Rough figures, taken from calculations and perturbed at random

Formula & Space group & System & Method & (−/0) CTL above the VBM [eV] \\
\hline
ordered Hf$_{0.5}$Zr$_{0.5}$O$_{2}$ & Pc & defect pair of a F atom occupying an O lattice site and a La atom occupying a Hf lattice site, an ordered alloy & approximate HSE06 hybrid DFT & 4.69 \\